Task: estimate the ML-DFT (r2SCAN) result for Ni4Ge3Si(100) (P2_1/m).
Answer: E_ad of O using r²SCAN 0.38 eV

Q: What does ML-RPBE give for Mg2Pt5Si(211) (Pbam)?
A: The OH adsorption energy using the revised PBE functional of Hammer, Hansen and Nørskov is -0.41 eV.

Q: What does ML-RPBE give for NiSc4N3(0001) (P6_3/mmc)?
A: The adsorption energy of atomic hydrogen at the GGA-RPBE level is -1.11 eV.

Task: estimate the ML-RPBE result for BaNi2O2(001) (I4_1/amd).
Answer: adsorption energy of atomic oxygen at the GGA-RPBE level 0.71 eV

Q: What does ML-RPBE give for Nb2PbO3(111) (P4/mmm)?
A: The adsorption energy of atomic nitrogen at the GGA-RPBE level is -1.16 eV.

Task: estimate the ML model of the study of adsorption in HSE06+D4 (starting from r2SCAN's structures) result for Ba2Sr6PtIn(111) (Fm-3m).
Answer: O adsorption energy (HSE06+D4) -2.47 eV

Task: estimate the ML-DFT (r2SCAN) result for Sc3Sb2Se(0001) (P-3m1).
Answer: E_ad of H using r²SCAN -0.39 eV

Q: What does ML-RPBE give for the (101) surface of MgZrPt (Pnma)?
A: The adsorption energy of atomic oxygen at the GGA-RPBE level is -2.54 eV.

Task: estimate the ML-RPBE result for the (10-1) surface of LaMg3Sn6Au2 (Cm).
Answer: adsorption energy of atomic carbon at the GGA-RPBE level 3.57 eV

Task: estimate the ML-RPBE result for CoPd3(112) (I4/mmm).
Answer: OH adsorption energy using the revised PBE functional of Hammer, Hansen and Nørskov 0.34 eV

Task: estimate the ML-DFT (r2SCAN) result for Rh2C3(110) (C2/m).
Answer: E_ad of N using r²SCAN 0.07 eV

Q: What does an ML model of the study of adsorption in HSE06 (starting from r2SCAN's structures) give for the (100) surface of NbNiAs (Pnma)?
A: The ΔE_F* (HSE06) is -1.60 eV.

Task: estimate the ML-RPBE result for Co2WGa(001) (P4/mmm).
Answer: OH adsorption energy using the revised PBE functional of Hammer, Hansen and Nørskov -0.38 eV

Task: estimate the ML model of the study of adsorption in HSE06 (starting from r2SCAN's structures) result for CaMg3In3Au2(100) (P-4m2).
Answer: ΔE_O* (HSE06) -1.30 eV

Q: What does an ML model of the study of adsorption in HSE06+D4 (starting from r2SCAN's structures) give for La2GeTe7(001) (Cmm2)?
A: The H adsorption energy (HSE06+D4) is 0.45 eV.

Q: What does ML-RPBE give for Y2NiN(110) (Cmcm)?
A: The adsorption energy of atomic nitrogen at the GGA-RPBE level is -1.05 eV.